Output of a DFT surrogate (not simulated directly)

With ML-DFT-r2SCAN, we obtain for Fe2Ba3TeO9 [P2/m, No. 10] an energy of the lowest non-ferromagnetic order relative to the ferromagnetic state of -191 meV per magnetic atom. With ML-DFT-r2SCAN, we obtain for Zn4PdY5 [P4/mmm, No. 123] a DOS at the Fermi level of 0.77 per eV per atom. Calculations on Ta6Ge [C2/m] with ML-DFT-r2SCAN yield a transverse acoustic velocity of 2.10 km/s. Calculations on GaRhPd2 [P4/mmm, No. 123] with ML-DFT-r2SCAN yield a transverse acoustic velocity of 2.29 km/s.